Learned estimates of DFT results for materials that may not exist.

ML-r²SCAN+U run on trigonal Mg₂Zn₂Ta₂O₉ (No. 165) finished: elastic stiffness constant C11 = 307 GPa
ML-DFT (r2SCAN) run on Pt2Bi3Te (P-3m1) finished: elastic stiffness constant C11 = 105 GPa
ML-DFT (r2SCAN) run on Ca2MnIn8 (P4/mmm) finished: elastic stiffness constant C11 = 82 GPa
ML-DFT (r2SCAN) run on hexagonal Zr₈Co (No. 189) finished: elastic stiffness constant C11 = 142 GPa